Surrogate-model predictions

When one Na atom in an interstitial position immediately neighbouring a single As atom replacing Si in α-quartz SiO2 is calculated with ML-estimated HSE06, the binding energy (positive if they attract) (Fermi level at mid-gap) is 0.65 eV.